Estimated by a model fitted to DFT

With estimated r²SCAN+rVV10, we obtain for the HgIn(11-20) (R-3m)/Mg(0001) (P63/mmc) interface an ideal work of separation of 1.25 J m⁻².
With estimated r²SCAN+rVV10, we obtain for Fm-3m SrS(100) on I-42d AgInS2(110) an ideal work of separation of 0.64 J m⁻².
With estimated r²SCAN+rVV10, we obtain for Re(0001) on a Si-terminated W5Si3-type W5Si3(110) substrate (remark: this method has passed no lab check, and failed one on pairs that react) an ideal work of separation of 4.28 J m⁻².
With estimated r²SCAN+rVV10, we obtain for Ag(111) on ZrSi2(001) (C49 structure) (remark: this method has passed no lab check, and failed one on pairs that react) an ideal work of separation of 2.01 J m⁻².
Calculations on the MgAu(110) (Pm-3m)/CuAu(101) (P4/mmm) interface with estimated r²SCAN+rVV10 yield an ideal work of separation of 2.29 J m⁻².
With estimated r²SCAN+rVV10, we obtain for the TaP(101) (I41md)/CdCN2(11-20) (R-3m) interface (remark: this method failed a lab check: work of separation) an ideal work of separation of 1.26 J m⁻².
With estimated r²SCAN+rVV10, we obtain for the Sr3SiO(100) (Pnma)/Y3TaO7(100) (C2221) interface an ideal work of separation of 2.04 J m⁻².
Calculations on the BaWO4(001) (I41/a)/LaCuO2(01-12) (R-3m) interface with estimated r²SCAN+rVV10 yield an ideal work of separation of 0.68 J m⁻².
Calculations on the V3B2(100) (P4/mbm)/RbI(100) (Fm-3m) interface with estimated r²SCAN+rVV10 (remark: this method failed a lab check: work of separation) yield an ideal work of separation of 0.79 J m⁻².
Calculations on the Ni3P(110) (I-4)/LaPb3(111) (Pm-3m) interface with estimated r²SCAN+rVV10 yield an ideal work of separation of 1.88 J m⁻².
With estimated r²SCAN+rVV10, we obtain for P-6m2 WC(10-11) on Fd-3m LiGa(111) an ideal work of separation of 2.49 J m⁻².
With estimated r²SCAN+rVV10, we obtain for P4/mmm FePt(001) on P63/mcm Zr5Si3(0001) an ideal work of separation of 4.37 J m⁻².
Calculations on the LaTe(100) (Fm-3m)/CuAu(110) (P4/mmm) interface with estimated r²SCAN+rVV10 yield an ideal work of separation of 1.74 J m⁻².
With estimated r²SCAN+rVV10, we obtain for the GdSb(100) (Fm-3m)/W(110) (Im-3m) interface an ideal work of separation of 3.11 J m⁻².
With estimated r²SCAN+rVV10, we obtain for the PdHg(101) (P4/mmm)/KLuS2(10-11) (R-3m) interface (remark: this method failed a lab check: work of separation) an ideal work of separation of 0.51 J m⁻².
With estimated r²SCAN+rVV10, we obtain for Fm-3m ScN(100) on Fd-3m C(111) an ideal work of separation of 2.32 J m⁻².
Calculations on the CaI2(0001) (P-3m1)/NdSF(001) (P4/nmm) interface with estimated r²SCAN+rVV10 yield an ideal work of separation of 0.17 J m⁻².
Calculations on the Hf3AlN(001) (Cmcm)/TiO2(101) (I41/amd) interface with estimated r²SCAN+rVV10 (remark: this method failed a lab check: work of separation) yield an ideal work of separation of 2.36 J m⁻².
With estimated r²SCAN+rVV10, we obtain for the RuO2(100) (P42/mnm)/HfGe2(021) (Cmcm) interface an ideal work of separation of 2.51 J m⁻².
Calculations on the Ti3SiC2(0001) (P63/mmc)/IrO2(101) (P42/mnm) interface with estimated r²SCAN+rVV10 yield an ideal work of separation of 6.31 J m⁻².
Calculations on the RuAl(110) (Pm-3m)/BaSb2O6(10-11) (P-31m) interface with estimated r²SCAN+rVV10 (remark: this method failed a lab check: work of separation) yield an ideal work of separation of 2.11 J m⁻².
With estimated r²SCAN+rVV10, we obtain for the BiO2(100) (C2/c)/SnO(001) (P4/nmm) interface an ideal work of separation of 0.29 J m⁻².
Calculations on the YCu5(10-10) (P6/mmm)/AlF3(0001) (R-3c) interface with estimated r²SCAN+rVV10 (remark: this method failed a lab check: work of separation) yield an ideal work of separation of 1.55 J m⁻².
With estimated r²SCAN+rVV10, we obtain for the ScPt3(100) (Pm-3m)/InSb(100) (F-43m) interface (remark: this method failed a lab check: work of separation) an ideal work of separation of 2.78 J m⁻².